Estimates, from a fitted model

# ML-estimated ionization energy IE [eV]; ML-estimated bulk modulus K [GPa]; ML-estimated modulus of elasticity [GPa]; ML-estimated formation enthalpy [eV/at.]
Ag2HC2S2N2Br is 6.6 18 19.1 0.03
Y2Se3 is 5.8 55 66 -2.1
Zr2LiZnF11 (P-1) is 10.7 39 68 -3.6
CsK1.9Rb0.1Sb is 2.1 15 18.8 -0.55
RbCN (R3m) is 7.1 16 14.4 -0.33
Cs4GeTe4 is 4.1 12 15.7 -1.0
Na4ZnP2 is 3.8 27 33.6 -0.50
Na3BiS3 is 5.3 26 37.5 -1.0
SnH5CI2.41Br0.59N2 is 5.7 10 13.9 -0.32
CuCON is 6.3 16 19.6 -0.30
SnH5CI3P2 is 5.5 10 13.6 -0.17
Al0.04Ga0.96N is 6.6 200 279 -0.76
SeCl2 is 7.3 10 14.5 -0.34
ZrS0.94Se1.06 is 6.5 37 60 -1.6
Eu2Re3Rh2O12 is 4.6 200 195 -2.0
ZrO0.48Se1.52 is 6.3 53 77 -2.0
CsRb2As is 1.8 15 16.1 -0.45
K2LiIrC6N6 is 8.6 21 23.9 -0.23
RbSnCl3 (Pm-3m) is 6.2 22 25.7 -1.6
LuBr3 is 7.8 18 24.0 -2.1
CoCSN is 6.2 49 74 0.07
ZrS1.3Se0.7 is 6.6 38 61 -1.7
Cu3AsS3 is 5.2 42 37.8 -0.26
PdBr is 6.1 32 30.9 -0.36
CoCaSeF is 4.8 69 88 -2.1
BaEu2P2 (I4/mmm) is 2.7 42 65 -1.4
CdSn3Se7 is 6.1 32 38.5 -0.44
ZrS1.81Se0.19 (P-3m1) is 6.8 39 63 -1.7
K4Sb2Hg is 3.3 14 16.4 -0.50
Rb2LiAs is 2.5 17 19.9 -0.53
La1.4Ce0.6NCl3 is 5.3 53 62 -2.6
Pd3N4 is 5.4 120 117 0.34